# Approximate values from a learned model for real and hypothetical materials (not simulated directly)

We ran ML-r2SCAN on amorphous La₃₆.₇Si₆O₃₇.₈N₁₉.₅ (remark: a learned potential made the glass) and found that its static relative permittivity εr is 27. We ran ML-r2SCAN on amorphous N57Zr29Nb14 oxide (remark: a learned potential made the glass) and found that its static relative permittivity εr is 13. We ran ML-r2SCAN on amorphous B-Si-O (cation ratio B:Si = 68:32) (remark: a learned potential made the glass) and found that its static relative permittivity εr is 3.6. When amorphous Al-Si-La-Ba-O (cation ratio Al:Si:La:Ba = 55:21:17:7) is calculated with ML-r2SCAN (remark: a learned potential made the glass), the static relative permittivity εr is 10. We ran ML-r2SCAN on amorphous Ba-doped SiO₂ (11 cation % Ba) (remark: a learned potential made the glass) and found that its static relative permittivity εr is 5.2. When amorphous Sb27As19Se43Te11 is calculated with ML-r2SCAN (remark: a learned potential made the glass), the static relative permittivity εr is 25. When amorphous Zn/Al-doped SiO₂ (17 cation % Zn and 7 cation % Al) is calculated with ML-r2SCAN (remark: a learned potential made the glass), the static relative permittivity εr is 4.9. When amorphous B-Mg-O (cation ratio B:Mg = 74:26) is calculated with ML-r2SCAN (remark: a learned potential made the glass), the static relative permittivity εr is 5.3. When amorphous Sn-In-Al-Ga-O (cation ratio Sn:In:Al:Ga = 39:35:15:11) is calculated with ML-r2SCAN (remark: a learned potential made the glass), the static relative permittivity εr is 14. When amorphous W62Sn38 oxide is calculated with ML-r2SCAN (remark: a learned potential made the glass), the static relative permittivity εr is 11. We ran ML-r2SCAN on amorphous Ti-Si-La-Hf-O (cation ratio Ti:Si:La:Hf = 64:20:11:5) (remark: a learned potential made the glass) and found that its static relative permittivity εr is 20. We ran ML-r2SCAN on amorphous Al-Si-Mg-O (cation ratio Al:Si:Mg = 44:31:25) (remark: a learned potential made the glass) and found that its static relative permittivity εr is 7.2. We ran ML-r2SCAN on amorphous B-Al-Si-La-O (cation ratio B:Al:Si:La = 45:25:24:6) (remark: a learned potential made the glass) and found that its static relative permittivity εr is 5.6. We ran ML-r2SCAN on amorphous Sn-Zn-Ga-O (cation ratio Sn:Zn:Ga = 54:24:22) (remark: a learned potential made the glass) and found that its static relative permittivity εr is 14. We ran ML-r2SCAN on amorphous aluminum-silicon-selenium (35 at.% Al, 16 at.% Si and 49 at.% Se) (remark: a learned potential made the glass) and found that its static relative permittivity εr is 9. We ran ML-r2SCAN on amorphous La₂₁.₇Hf₁₇.₇O₄₆.₁N₁₄.₆ (remark: a learned potential made the glass) and found that its static relative permittivity εr is 24. We ran ML-r2SCAN on amorphous gallium-tellurium-selenium (21 at.% Ga, 38 at.% Te and 41 at.% Se) (remark: a learned potential made the glass) and found that its static relative permittivity εr is 21. We ran ML-r2SCAN on amorphous Si-Ga-Y-O (cation ratio Si:Ga:Y = 63:30:7) (remark: a learned potential made the glass) and found that its static relative permittivity εr is 6.1. When amorphous yttrium-tellurium-selenium (25 at.% Y, 7 at.% Te and 68 at.% Se) is calculated with ML-r2SCAN (remark: a learned potential made the glass), the static relative permittivity εr is 19. When amorphous potassium-germanium-selenium (16 at.% K, 54 at.% Ge and 30 at.% Se) is calculated with ML-r2SCAN (remark: a learned potential made the glass), the static relative permittivity εr is 20. We ran ML-r2SCAN on amorphous magnesium-silicon-boron-hydrogen (26 at.% Mg, 59 at.% Si, 7 at.% B and 8 at.% H, density 2.319 g/cm³) (remark: a learned potential made the glass) and found that its static relative permittivity εr is 17. When amorphous Ta-Hf-La-O (cation ratio Ta:Hf:La = 40:36:24) is calculated with ML-r2SCAN (remark: a learned potential made the glass), the static relative permittivity εr is 20. We ran ML-r2SCAN on amorphous Ba-Nb-Ta-O (cation ratio Ba:Nb:Ta = 67:17:16) (remark: a learned potential made the glass) and found that its static relative permittivity εr is 15. We ran ML-r2SCAN on amorphous In-Mg-Ga-Zn-O (cation ratio In:Mg:Ga:Zn = 44:41:8:7) (remark: a learned potential made the glass) and found that its static relative permittivity εr is 13. We ran ML-r2SCAN on amorphous Si₀.₅₅La₀.₃₆Al₀.₀₉ON₀.₅₂ (remark: a learned potential made the glass) and found that its static relative permittivity εr is 14. We ran ML-r2SCAN on amorphous Si-Al-Zn-O (cation ratio Si:Al:Zn = 60:22:18) (remark: a learned potential made the glass) and found that its static relative permittivity εr is 5.7. When amorphous Si-Zr-Mg-O (cation ratio Si:Zr:Mg = 50:29:21) is calculated with ML-r2SCAN (remark: a learned potential made the glass), the static relative permittivity εr is 9. When amorphous Bi-doped SiO₂ (15 cation % Bi) is calculated with ML-r2SCAN (remark: a learned potential made the glass), the static relative permittivity εr is 5.3. We ran ML-r2SCAN on amorphous Hf-W-Ga-Si-O (cation ratio Hf:W:Ga:Si = 35:33:22:10) (remark: a learned potential made the glass) and found that its static relative permittivity εr is 11. We ran ML-r2SCAN on amorphous indium-germanium-selenium (17 at.% In, 33 at.% Ge and 50 at.% Se) (remark: a learned potential made the glass) and found that its static relative permittivity εr is 24. When amorphous Al-doped ZrO₂ (17 cation % Al) is calculated with ML-r2SCAN (remark: a learned potential made the glass), the static relative permittivity εr is 22. When amorphous La-W-O (cation ratio La:W = 69:31) is calculated with ML-r2SCAN (remark: a learned potential made the glass), the static relative permittivity εr is 20.